LaSnCd2's room-temperature ML-estimated bulk modulus is 30.1 GPa.

Key facts about Mg3La6P3Se17
• ML-estimated bulk modulus B: 46.9 GPa